# ML estimates for known or invented materials (not simulated directly)

Formula	Space group	Case	Method	Remark	Result
monolayer BiOCl on Cd(0001)	-	-	ML-r²SCAN+rVV10 with HSE06 band edges	this method failed a lab check	electron barrier height -0.36 eV
Cu2ZnSnS4	Pmn21	Cu diffusion via vacancies, ion charge: 1, path: the easiest	ML-r²SCAN on a learned potential's paths	-	migration barrier 1.04 eV
CuPd(110) on top of GeO2(100) (rutile structure)	-	-	ML-r²SCAN+rVV10 with HSE06 band edges	-	electron barrier height -0.14 eV
(110)-oriented Ti3As surface	P42/n	-	an ML model of the study of adsorption in HSE06+D4 (starting from r²SCAN's structures)	-	E_ads(H) from HSE06+D4 -1.23 eV